Rough figures, taken from calculations and perturbed at random.

The approximate r²SCAN (VASP, relaxed, spin orbit: False) data give the ΔΦBn for sample 13 of the junction between Si0.5Ge0.5 and amorphous Ti0.50(Si,Ge)0.50 with Sb in place of Ge (atomic layer 2, site 3, first coordination shell: 1 Ti, 3 Ge, 1 Si) as -0.26 eV.
Modelling O on C's site next to a vacancy of C in C (Fd-3m) with approximate HSE06, one finds that the transition level ε(-1/-2) measured from the VBM is 4.7 eV.
We consider the H_i–N_O pair in hexagonal lanthanum oxide, for which the approximate HSE06 metastable transition level ε(+4/+3) measured down from the CBM is about 3.87 eV.
Applied to the In0.5Al0.5P/In0.5Ga0.5P(001) heterojunction with an interfacial As_P defect (0.78×10¹⁴ per cm²), approximate r2SCAN gives the segregation energy from bulk In0.5Al0.5P as -0.09 eV.
This section concerns the Si_Ga–Be_Ga pair in α-gallium nitride, whose binding energy Eb (isolated defects minus complex) for neutral pair from neutral constituents in approximate HSE06 is about 3.2 eV.
